Surrogate-model predictions

Pnma Pt2Ge3(201) on P4/mmm MnPd(110) was studied in ML-predicted r2SCAN+rVV10, where its work of separation equals 2.7 J/m².
a film of cubic Mo$_3$Ge(100) on monoclinic titanium trisulfide (001) was studied in ML-predicted r2SCAN+rVV10 (remark: this method failed a lab check: work of separation), where its work of separation equals 2.4 J/m².
Within ML-predicted r2SCAN+rVV10, a film of fcc copper(111) on tetragonal Ta$_2$Ni(110) is found to have a work of separation of 4.6 J/m².
Within ML-predicted r2SCAN+rVV10, a film of L12 ThRh$_3$(110) on cubic ZrMo$_2$(100) is found to have a work of separation of 5.2 J/m².
Within ML-predicted r2SCAN+rVV10, a film of hexagonal palladium monotelluride (10$\bar{1}$1) on CsCl-type TiRe(110) is found to have a work of separation of 3.1 J/m².
a film of hexagonal sodium phosphide (0001) on trigonal SrMg$_2$As$_2$(0001) was studied in ML-predicted r2SCAN+rVV10, where its work of separation equals 0.8 J/m².
Within ML-predicted r2SCAN+rVV10, a film of tetragonal SrNb$_4$O$_6$(001) on cubic SrMg(111) is found to have a work of separation of 1.8 J/m².
Within ML-predicted r2SCAN+rVV10, a film of cubic LaRh$_2$(111) on cubic ZrRh$_3$(100) is found to have a work of separation of 3.3 J/m².
Within ML-predicted r2SCAN+rVV10, a film of hexagonal Zr$_3$Al$_3$C$_5$(0001) on orthorhombic platinum tetrafluoride (100) (remark: this method failed a lab check: work of separation) is found to have a work of separation of 4.2 J/m².
a film of rhombohedral Ti$_5$Al$_2$C$_3$(0001) on trigonal Li$_2$CeP$_2$(0001) was studied in ML-predicted r2SCAN+rVV10 (remark: this method failed a lab check: work of separation), where its work of separation equals 2.4 J/m².
a film of cubic neodymium hexaboride (111) on cubic YbHg(111) was studied in ML-predicted r2SCAN+rVV10, where its work of separation equals 1.6 J/m².
Within ML-predicted r2SCAN+rVV10, a film of B2 YbIn(111) on rhombohedral zirconium dichloride (0001) (remark: this method failed a lab check: work of separation) is found to have a work of separation of 0.4 J/m².
Within ML-predicted r2SCAN+rVV10, a film of β-DyH$_2$(111) on orthorhombic AgCu$_2$PS$_4$(010) (remark: this method failed a lab check: work of separation) is found to have a work of separation of 1.6 J/m².
Within ML-predicted r2SCAN+rVV10, Pnma LaAsTe(101) on Fd-3m C(111) is found to have a work of separation of 1.7 J/m².
a film of cubic trivanadium silicide (110) on cubic MgAu(100) was studied in ML-predicted r2SCAN+rVV10, where its work of separation equals 3.4 J/m².
a film of tetragonal CsAgO(110) on hexagonal tungsten diselenide (0001) was studied in ML-predicted r2SCAN+rVV10, where its work of separation equals 0.3 J/m².